Properties predicted by machine learning for known or invented materials.

According to ML-r2SCAN, rhombohedral Tm6IO12 (R-3, #148) has a direction-averaged coefficient of linear thermal expansion (CLTE) at 300 K of 9 ppm/K.
According to ML-r2SCAN, MgCrAl2 (Fm-3m) has a predicted Eg of 0.0 eV.
At the ML-r²SCAN+rVV10 level, YCuS2 (001) [Pnma] on Al2O3 (01-12) [R-3c] (remark: this method failed a lab check) shows an ideal work of separation (W_sep) of 0.7 J/m2.
According to ML-r²SCAN with HSE06 band edges, O-site F (FO) in tetragonal TeO2 (P4_12_12, #92) (at the chemical potential limit most favorable to the defect) (remark: further charges may be stable) has a defect formation energy with EF halfway between the VBM and CBM of 0.4 eV.
At the ML-r²SCAN+rVV10 level, RuAl(110) on MoSi2(101) (molybdenum disilicide structure) (remark: this method failed a lab check) shows a separation work of 4.1 J/m2.
According to ML-r²SCAN with HSE06 band edges, GaN (000-1) covered by NbCr2 (remark: this method failed a lab check) has an electron injection barrier of 0.6 eV.
At the ML model of a learned potential level, a-Ta16.4Si13.9Y1.3O64.4N4.1 shows a mass density of 4.9 g/cm3.
At the ML-r²SCAN+rVV10 with HSE06 band edges level, ThO2 (111) with a Pd (111) overlayer shows an electron injection barrier of 3.1 eV.